# A fitted model's guesses for real and hypothetical materials (not first-principles results)

ML-RPBE run on IrRh8 (I4/mmm, no. 139), (301) face finished: RPBE-calculated adsorption energy E_ads for OH = 0.36 eV
ML-DFT (r2SCAN) run on ReO[BO2F(OH)] (P-1, no. 2), (1-10) face finished: r²SCAN ΔE_ads(N) = 2.16 eV